Estimated by a model fitted to DFT

When an orthorhombic InS(100)/cubic AlAs(110) junction is calculated with ML-r2SCAN+rVV10, the work per unit area to separate the interface into two free surfaces is 0.99 J/m2.
We ran ML-r2SCAN+rVV10 on P4/mmm CuAu(001) on F-43m NiMnSb(110) and found that its work per unit area to separate the interface into two free surfaces is 2.66 J/m2.
When Y(0001) on SrSnO3(001) (orthorhombic perovskite structure) is calculated with ML-r2SCAN+rVV10 (remark: this method failed a lab check: a work of adhesion's change between two substrates), the reversible work per unit area to separate the interface into two free surfaces is 4.36 J/m2.
We ran ML-r2SCAN+rVV10 on a γ-Ni(111)/cubic Pd13Te3(111) junction and found that its work per unit area to separate the interface into two free surfaces is 3.04 J/m2.
We ran ML-r2SCAN+rVV10 on P42/mnm RuO2(100) on Pm-3m MgPd(110) and found that its work per unit area to separate the interface into two free surfaces is 2.97 J/m2.
We ran ML-r2SCAN+rVV10 on an orthorhombic CaCl2(010)/trigonal Mg3Nb6O11(0001) junction and found that its work per unit area to separate the interface into two free surfaces is 0.71 J/m2.
When a NaCl-type KI(110)/B3 BeTe(110) junction is calculated with ML-r2SCAN+rVV10, the work per unit area to separate the interface into two free surfaces is 0.19 J/m2.
When Pm-3m TmIn3(100) on I-4 BAsO4(100) is calculated with ML-r2SCAN+rVV10 (remark: this method failed a lab check: work of separation), the work per unit area to separate the interface into two free surfaces is 1.65 J/m2.
We ran ML-r2SCAN+rVV10 on Pb(111)/V-terminated VB2(0001) (remark: this method has passed no lab check, and failed one on pairs that react) and found that its reversible work per unit area to separate the interface into two free surfaces is 2.81 J/m2.
When Zr(0001) on Mg-ended MgB2(0001) (aluminium diboride structure) is calculated with ML-r2SCAN+rVV10 (remark: this method has passed no lab check, and failed one on pairs that react), the reversible work per unit area to separate the interface into two free surfaces is 2.61 J/m2.
We ran ML-r2SCAN+rVV10 on a L12 ScRh3(100)/B2 NdZn(100) junction and found that its work per unit area to separate the interface into two free surfaces is 4.06 J/m2.
When a trigonal Sb2Te(0001)/hexagonal SrAg5(0001) junction is calculated with ML-r2SCAN+rVV10, the work per unit area to separate the interface into two free surfaces is 1.04 J/m2.